Machine-learned estimates follow: all values approximate what the named method would give, and none is a calculation or measurement. Some random noise has been added.

For a single P atom replacing Ge at the interface of Ge(100) with an overlayer of LaSi (remark: an idealized interface), the ML-estimated r2SCAN meta-GGA interface segregation energy (lowest-energy interface site minus semiconductor bulk site) is -2.19 eV.
Entry for Zn substituting for Si placed at the VN-on-Si(111) interface (remark: an idealized interface): ML-estimated r2SCAN meta-GGA segregation energy (negative when the best interface site is more stable than a site inside the semiconductor) = -0.9 eV.
The ML-estimated r2SCAN meta-GGA data give the segregation energy (minimum dopant energy over interface sites minus its energy within the semiconductor) for a single Cl interstitial at the Ge(110) face beneath a layer of ZrGe (remark: an idealized interface) as -2.80 eV.
Property: interface segregation energy (referenced to the dopant inside the semiconductor, negative if the best interface site attracts it); system: a single B atom replacing Si at the interface between amorphous Al0.6Hf0.4O1.7 and SiGe(100) (remark: an idealized interface; a learned potential made the glass); ML-estimated r2SCAN meta-GGA value: -0.1 eV.
The ML-estimated r2SCAN meta-GGA functional places the solute segregation energy (energy with the dopant at its preferred interface site less that with it in the semiconductor) for a single Al interstitial at the interface of Si(100) with an overlayer of Ni3Ge (Cu3Au type) (remark: an idealized interface) at -2.0 eV.
